Approximate values from a learned model for real and hypothetical materials (not simulated directly)

ML-HSE06 run on amorphous Ge22As22S56 (remark: a learned potential made the glass) finished: estimated energy gap excluding band tails = 2.66 eV
ML-r2SCAN+rVV10 with HSE06 band edges run on PbSe(100) covered by K2Se(111) finished: ΔE_v (K2Se relative to PbSe) = -0.96 eV
ML-r2SCAN with HSE06 band edges run on HfOs/AlGaAs2(001) (remark: this method failed a lab check) finished: Schottky barrier height for electrons = 0.83 eV
ML-r2SCAN+rVV10 with HSE06 band edges run on As2Te3 in C2/m, Se on As's site, in the growth that favours it most (remark: further charges may be stable) finished: formation energy (E_F = E_g/2) = 0.81 eV
ML-r2SCAN+rVV10 with HSE06 band edges run on Ca2SiO4(100) covered by LaFeO3(110) finished: ΔE_v (LaFeO3 relative to Ca2SiO4) = 0.89 eV
ML-r²SCAN run on Cs10Zr5MnBi4Sb2 in Pmmn finished: heat of formation = -0.47 eV/atom
ML-r²SCAN run on CGeHf6O16 in #143 finished: bulk modulus K = 195 GPa
ML-r2SCAN+rVV10 run on Ge10H12N4OBa in P-1 finished: electron effective mass = 1.03 m_e
ML-DD-r2SCANH with spin-orbit coupling run on RbBa3NbO6 in R-3c finished: estimated electronic band gap = 5.63 eV
ML-HSE06 run on O5PbPd2Ti in #51 finished: optical permittivity ε_opt = 7.07
ML-r2SCAN+rVV10 with HSE06 band edges run on HfN(100)/single-layer HfSe2 contact (remark: this method failed a lab check) finished: Schottky barrier height for electrons = 0.13 eV
ML-r2SCAN with hybrid band edges run on amorphous Ta0.6La0.4O2.1 on top of AlGaAs2 (remark: a learned potential made the glass; this method failed a lab check) finished: ΔE_c (Ta0.6La0.4O2.1 relative to AlGaAs2) = 0.95 eV